Estimated by a model fitted to DFT

{"formula": "SrTiO3", "sg": "I4/mcm", "case": "interstitial fluorine diffusion, tetragonal, charge -1", "xc": "ML-predicted HSE06", "migration barrier [eV]": 0.89}
{"formula": "Sc2O3", "sg": "Ia-3", "case": "migration of interstitial Bi, bixbyite, charge +5", "xc": "ML-predicted r2SCAN", "long-range migration barrier [eV]": 2.43}
{"formula": "SnO2", "sg": "P42/mnm", "case": "Pt migration by the interstitial mechanism, rutile, charge 0", "xc": "surrogate r2SCAN", "kinetic barrier to long-range diffusion [eV]": 0.88}
{"formula": "HfO2", "sg": "P21/c", "case": "migration of interstitial Mn, monoclinic, charge 0", "xc": "surrogate r2SCAN", "hopping barrier for long-range diffusion [eV]": 2.61}